Values estimated by a neural network for possibly hypothetical materials (not simulated directly)

formula & space group & system & theory & remark & result \\
\hline
Rh$_3$IrTlCs$_7$F$_{24}$ & C2 & V$_{Cs}$, in the growth regime where the defect forms most readily & ML-r²SCAN with HSE06 band edges & further charges may be stable & formation energy (E$_F$ = E$_g$/2) 0.7 eV \\
Cd$_2$HgTe$_3$ & Cmc2$_1$ & Te$_{Hg}$, in the growth regime where the defect forms most readily & ML-r²SCAN+rVV10 with HSE06 band edges & further charges may be stable & formation energy (E$_F$ = E$_g$/2) 1.4 eV \\
Zn$_4$SeTe$_3$ & P$\bar{4}$3m & Cu$_{Zn}$, in the growth regime where the defect forms most readily & ML-r²SCAN with HSE06 band edges & further charges may be stable & formation energy (E$_F$ = E$_g$/2) 0.0 eV \\
CaTa4O11 & P6322 & interstitial Na & an ML model of the study of a defect (r²SCAN, against HSE06's band edges) & further charges may be stable & defect formation energy E$_f$ (E$_F$ at midgap, most favorable chemical potentials) -0.7 eV \\
InCuSiS$_4$ & I$\bar{4}$ & As$_{S}$, in the growth regime where the defect forms most readily & ML-r²SCAN with HSE06 band edges & further charges may be stable & formation energy (E$_F$ = E$_g$/2) 1.1 eV \\
MgCdGe2P4 & I-4 & Ge on Mg's site, in the growth that favours it most & ML-r²SCAN with HSE06 band edges & further charges may be stable & formation energy (E$_F$ = E$_g$/2) 1.2 eV \\
Sn$_2$Cs$_2$Se$_3$ & P2$_1$3 & F$_{Se}$ & an ML model of the study of a defect (r²SCAN+rVV10, against HSE06's band edges) & further charges may be stable & defect formation energy E$_f$ (E$_F$ at midgap, most favorable chemical potentials) 1.2 eV \\
BaGeO$_3$ & C2/c & La$_{Ba}$, in the growth regime where the defect forms most readily & ML-r²SCAN with HSE06 band edges & further charges may be stable & formation energy (E$_F$ = E$_g$/2) -0.7 eV \\
Bi$_6$TiS$_{16}$P$_2$ & C2 & O$_{S}$, in the growth regime where the defect forms most readily & ML-r²SCAN with HSE06 band edges & further charges may be stable & formation energy (E$_F$ = E$_g$/2) 0.5 eV \\
PaMg$_2$Li$_3$Se$_6$ & C2/m & Se$_{i}$, in the growth regime where the defect forms most readily & ML-r²SCAN with HSE06 band edges & further charges may be stable & formation energy (E$_F$ = E$_g$/2) 1.6 eV \\
triclinic Bi7AlO12 & P-1, No. 2 & Bi_i center, optimal growth conditions for forming the defect & ML-r²SCAN with HSE06 band edges & further charges may be stable & formation energy (E$_F$ = E$_g$/2) 2.2 eV \\
SnCdP$_2$ & I$\bar{4}$2d & In$_{Cd}$, in the growth regime where the defect forms most readily & ML-r²SCAN+rVV10 with HSE06 band edges & further charges may be stable & formation energy (E$_F$ = E$_g$/2) -0.1 eV \\
ZrO$_2$ & Pbca & Cl$_{O}$, in the growth regime where the defect forms most readily & ML-r²SCAN with HSE06 band edges & further charges may be stable & formation energy (E$_F$ = E$_g$/2) 0.7 eV \\
OsCa$_2$H$_6$ & Fm$\bar{3}$m & O$_{H}$, in the growth regime where the defect forms most readily & ML-r²SCAN with HSE06 band edges & further charges may be stable & formation energy (E$_F$ = E$_g$/2) 1.4 eV \\
Ta$_3$LuO$_9$ & P2$_1$/m & H$_{i}$ & an ML model of the study of a defect (r²SCAN, against HSE06's band edges) & further charges may be stable & defect formation energy E$_f$ (E$_F$ at midgap, most favorable chemical potentials) -0.2 eV \\
CuLa$_3$O$_5$ & Pnma & O$_{i}$, in the growth regime where the defect forms most readily & ML-r²SCAN with HSE06 band edges & further charges may be stable & formation energy (E$_F$ = E$_g$/2) -0.2 eV \\
SrNH & Pnma & N vacancy, in the growth that favours it most & ML-r²SCAN with HSE06 band edges & further charges may be stable & formation energy (E$_F$ = E$_g$/2) 0.1 eV \\
In$_4$Bi$_2$S$_9$ & P$\bar{3}$c1 & V$_{Bi}$ & an ML model of the study of a defect (r²SCAN, against HSE06's band edges) & further charges may be stable & defect formation energy E$_f$ (E$_F$ at midgap, most favorable chemical potentials) 1.0 eV \\
Hg$_3$SeS$_2$ & Cc & Te$_{i}$ & an ML model of the study of a defect (r²SCAN+rVV10, against HSE06's band edges) & further charges may be stable & defect formation energy E$_f$ (E$_F$ at midgap, most favorable chemical potentials) 1.2 eV \\
AlGaCu$_2$Te$_4$ & I$\bar{4}$ & N$_{Te}$, in the growth regime where the defect forms most readily & ML-r²SCAN+rVV10 with HSE06 band edges & further charges may be stable & formation energy (E$_F$ = E$_g$/2) 2.8 eV \\
Nb$_3$KO$_8$ & Cmcm & Ti$_{Nb}$, in the growth regime where the defect forms most readily & ML-r²SCAN with HSE06 band edges & further charges may be stable & formation energy (E$_F$ = E$_g$/2) 0.4 eV \\
Sr$_3$BaO$_4$ & Pm$\bar{3}$m & Na$_{Sr}$ & an ML model of the study of a defect (r²SCAN, against HSE06's band edges, with one trapped carrier's self-interaction removed) & further charges may be stable & defect formation energy E$_f$ (E$_F$ at midgap, most favorable chemical potentials) -0.7 eV \\
HgLaO$_2$Cl & P2$_1$/m & Hg$_{La}$, in the growth regime where the defect forms most readily & ML-r²SCAN with HSE06 band edges & further charges may be stable & formation energy (E$_F$ = E$_g$/2) 1.5 eV \\
Sc$_6$TeO$_{12}$ & R$\bar{3}$ & Te$_{Sc}$, in the growth regime where the defect forms most readily & ML-r²SCAN with HSE06 band edges & further charges may be stable & formation energy (E$_F$ = E$_g$/2) 0.7 eV \\